Estimates for ideal, clean interfaces

When TiB(101) covered by NbIr(101) is calculated with ML-estimated r2SCAN+rVV10, the W_sep is 4.46 J/m².
When Gd₃NbO₇(100) covered by Nb₃Pt(110) is calculated with ML-estimated r2SCAN+rVV10 (remark: this method failed a lab check: work of separation), the W_sep is 2.7 J/m².
We ran ML-estimated r2SCAN+rVV10 on I4/mmm In(110) on Cmce Ga(001) and found that its W_sep is 1.01 J/m².
We ran ML-estimated r2SCAN+rVV10 on ScRh₃(111) covered by Fe(100) and found that its W_sep is 4.05 J/m².
When HfW₂(111) covered by Rh(111) is calculated with ML-estimated r2SCAN+rVV10, the W_sep is 6.15 J/m².
We ran ML-estimated r2SCAN+rVV10 on RbAu(110) covered by Sr₃As₄(110) and found that its W_sep is 0.73 J/m².
We ran ML-estimated r2SCAN+rVV10 on MgSiAs₂(110) covered by Ti₃B₄(001) (remark: this method failed a lab check: work of separation) and found that its W_sep is 2.2 J/m².
When Pm-3m TiRe(110) on I-42d CuInTe2(110) is calculated with ML-estimated r2SCAN+rVV10 (remark: this method failed a lab check: work of separation), the W_sep is 2.41 J/m².
When TaN(11-20) (P-6m2) covered by ZrNi₃(10-10) is calculated with ML-estimated r2SCAN+rVV10, the W_sep is 4.57 J/m².
We ran ML-estimated r2SCAN+rVV10 on P3121 IrGe4(10-10) on P63/mmc Ti(10-10) and found that its W_sep is 3.92 J/m².
We ran ML-estimated r2SCAN+rVV10 on ilmenite-type CaSnO₃(01-12) covered by CaCd₂P₂(10-11) and found that its W_sep is 0.99 J/m².
When RuAl₂(111) covered by Mg₃Nb₆O₁₁(10-10) is calculated with ML-estimated r2SCAN+rVV10, the W_sep is 2.36 J/m².
We ran ML-estimated r2SCAN+rVV10 on ZnGa₂O₄(100) covered by SrMg(100) (remark: this method failed a lab check: work of separation) and found that its W_sep is 3.42 J/m².
We ran ML-estimated r2SCAN+rVV10 on Li₂S(110) covered by monoclinic Al₂O₃(100) and found that its W_sep is 0.69 J/m².
When KNdS₂(10-14) covered by TiC(100) is calculated with ML-estimated r2SCAN+rVV10 (remark: this method failed a lab check: work of separation), the W_sep is 0.72 J/m².
We ran ML-estimated r2SCAN+rVV10 on Cu₂CdGeTe₄(001) covered by AlB₂(0001) (remark: this method failed a lab check: work of separation) and found that its W_sep is 0.89 J/m².
We ran ML-estimated r2SCAN+rVV10 on P63/mmc ZrNi3(0001) on Pm-3m NdZn(110) and found that its W_sep is 2.92 J/m².
We ran ML-estimated r2SCAN+rVV10 on K₂PdCl₄(001) covered by SiO₂(001) (I-42d) and found that its W_sep is 0.65 J/m².
We ran ML-estimated r2SCAN+rVV10 on trigonal La₂O₃(01-11) covered by CuAu(101) (remark: this method failed a lab check: work of separation) and found that its W_sep is 0.91 J/m².
We ran ML-estimated r2SCAN+rVV10 on CuTe(001) covered by ScPt₃(110) and found that its W_sep is 1.83 J/m².
When Mo₃Si(110) covered by LiPb(01-12) is calculated with ML-estimated r2SCAN+rVV10, the W_sep is 2.4 J/m².
We ran ML-estimated r2SCAN+rVV10 on Cmcm YGe(001) on F-43m ZnSe(110) (remark: this method failed a lab check: work of separation) and found that its W_sep is 0.93 J/m².
We ran ML-estimated r2SCAN+rVV10 on trigonal SiO₂(10-11) covered by AuZn(100) (remark: this method failed a lab check: work of separation) and found that its W_sep is 2.03 J/m².
When Au(111) covered by MoC(10-10) is calculated with ML-estimated r2SCAN+rVV10, the W_sep is 2.5 J/m².
When Cmcm CrB(111) on P-6m2 ZrTe(10-10) is calculated with ML-estimated r2SCAN+rVV10, the W_sep is 0.91 J/m².
When Fd-3m PrPt2(110) on P4/mmm FeNi(001) is calculated with ML-estimated r2SCAN+rVV10, the W_sep is 3.33 J/m².
We ran ML-estimated r2SCAN+rVV10 on Fm-3m DyH2(110) on P-62m Pt2Ge(10-10) and found that its W_sep is 2.6 J/m².
When the Cu₃Au(111)–rock salt-structured ZrN(001) interface is calculated with ML-estimated r2SCAN+rVV10 (remark: this method has passed no lab check, and failed one on pairs that react), the W_sep is 2.3 J/m².
When Bi₂Se₃(0001) covered by MgCl₂(0001) is calculated with ML-estimated r2SCAN+rVV10, the W_sep is 0.17 J/m².
We ran ML-estimated r2SCAN+rVV10 on Ti₅Se₄(110) covered by Ti₂AlC(0001) and found that its W_sep is 2.57 J/m².
When K(110) on Ti-ended Ti3AlC2(0001) (312 MAX structure) is calculated with ML-estimated r2SCAN+rVV10 (remark: this method has passed no lab check, and failed one on pairs that react), the W_sep is 0.85 J/m².
When GaPO₄(10-10) covered by FeNi₃(110) is calculated with ML-estimated r2SCAN+rVV10 (remark: this method failed a lab check: work of separation), the W_sep is 1.23 J/m².